{"compound": "Ba-Al-Zr-Si-O glass (cation ratio Ba:Al:Zr:Si = 38:24:20:18)", "method": "ML-r2SCAN+rVV10", "remark": "a learned potential made the glass", "E_form [eV atom⁻¹]": -3.33}
{"compound": "(1-10)-oriented Ba3Ga2Ge4O14 surface", "space_group": "P1", "method": "ML-DFT (PBEsol)", "γ_surf [J/m²]": 0.83}
{"compound": "K2Na3B3", "space_group": "P-3m1", "method": "ML-DFT (r2SCAN)", "shear modulus [GPa]": 6.4}
{"compound": "In-Sn-Ge-O glass (cation ratio In:Sn:Ge = 66:28:6)", "method": "ML-r2SCAN+rVV10", "remark": "a learned potential made the glass", "modulus of elasticity in tension [GPa]": 111}